Neural-network predictions.

ML-r2SCAN+rVV10 run on lithium peroxide (0001)/potassium tetrachloroplatinate (201) (remark: this method failed a lab check) finished: work of separation = 0.37 J/m2
ML-r2SCAN+rVV10 run on P-3m1 Nd2O2S(0001) on P-3m1 SrZn2P2(0001), fit 2 (remark: this method failed a lab check) finished: work of separation = 0.89 J/m2
ML-r2SCAN+rVV10 run on sodium chloride (100)/copper aluminum diselenide (101) (remark: this method failed a lab check) finished: work of separation = 0.25 J/m2
ML-r2SCAN+rVV10 run on Na4OI2(001)/potassium auride oxide (100) (remark: this method failed a lab check) finished: work of separation = 0.30 J/m2